Machine-learning estimates, not calculations

beta-Si3N4 (P63/m), Al on Si's site next to Sr on Si's site / surrogate HSE / E_bind for (Al_Si–Sr_Si)^{1+} formed from Al_Si^{0} + Sr_Si^{1+} (positive if bound): 0.9 eV
cubic GaP, defect pair of interstitial iron and substitutional tungsten on the gallium site (Fe_i–W_Ga) / ML-HSE / E_bind for (W_Ga–Fe_i)^{2+} formed from W_Ga^{1+} + Fe_i^{1+} (positive if bound): -0.09 eV
orthorhombic YF3, Co_i diffusion, 3+ charge state / estimated r²SCAN / migration barrier: 2.07 eV
rhombohedral LaAlO3 (R-3c), Na on Al's site next to W on La's site / surrogate HSE / E_bind for (Na_Al–W_La)^{1-} formed from Na_Al^{2-} + W_La^{1+} (positive if bound): 0.76 eV
Si2N2O (No. 36), defect pair of substitutional sulfur on the oxygen site and substitutional indium on the silicon site (S_O–In_Si) / ML-predicted HSE / E_bind for (In_Si–S_O)^{0} formed from In_Si^{0} + S_O^{0} (positive if bound): 1.57 eV
3C-SiC (F-43m), O on C's site next to interstitial Mn / estimated HSE (remark: shallow levels aren't counted) / (3+/2+) triple donor level below the conduction band: 1.89 eV
alpha-GaN, defect pair of interstitial chlorine and substitutional boron on the gallium site (Cl_i–B_Ga) / ML-predicted HSE (remark: shallow levels aren't counted) / (0/1-) acceptor level above the valence band: 2.85 eV
wurtzite BeO (P63mc), Si on Be's site next to W on Be's site / ML-HSE (remark: shallow levels aren't counted) / (2+/1+) double donor level above the valence band: 5.83 eV
hexagonal La2O3, defect pair of interstitial chlorine and a lanthanum vacancy (Cl_i–V_La) / ML-estimated HSE / E_bind for (V_La–Cl_i)^{4-} formed from V_La^{3-} + Cl_i^{1-} (positive if bound): 0.38 eV
2H-WSe2 (P63/mmc), Ga on W's site next to Re on W's site / estimated HSE / E_bind for (Ga_W–Re_W)^{2-} formed from Ga_W^{3-} + Re_W^{1+} (positive if bound): 1.18 eV
HfO2 (No. 29), defect pair of substitutional tungsten on the hafnium site and substitutional lanthanum on the hafnium site (W_Hf–La_Hf) / ML-estimated HSE (remark: shallow levels aren't counted) / (1+/0) donor level above the valence band: 3.2 eV
CaF2 (No. 225), defect pair of interstitial manganese and substitutional magnesium on the calcium site (Mn_i–Mg_Ca) / surrogate HSE (remark: shallow levels aren't counted) / (0/1-) acceptor level above the valence band: 8.16 eV
beta-Ga2O3, defect pair of substitutional chlorine on the oxygen site and substitutional cadmium on the gallium site (Cl_O–Cd_Ga) / estimated HSE / E_bind for neutral defects (positive if bound): 3.97 eV
ZrO2 (P42/nmc), Zn migration by the interstitial mechanism, tetragonal, charge +2 / ML-predicted r²SCAN / migration barrier: 1.74 eV
h-BN (P63/mmc), F on N's site next to Li on B's site / estimated HSE (remark: shallow levels aren't counted) / (1+/0) donor level above the valence band: 1.73 eV
zincblende Si0.5Ge0.5 (No. 216), defect pair of interstitial vanadium and substitutional boron on the germanium site, an ordered alloy / surrogate HSE / E_bind for Fermi level at the conduction band minimum (positive if bound): 0.3 eV